Estimates, from a fitted model

compound | ML-estimated direct gap [electron-volts]
CuBiRe₂O₈, 1.51
CePb₂Nb₂Se₇, 0.76
Si₆P, 1.43
Ge₀.₆Sn₀.₄S, 1.45
NbAg₃Se₄ [P4̄3m, no. 215], 2.45
Ba₀.₉₃Sb₀.₀₇S₂ [P3̄m1, no. 164], 2.73
ScHO [F4̄3m, no. 216], 4.84
ZnBi₂Se₄, 1.02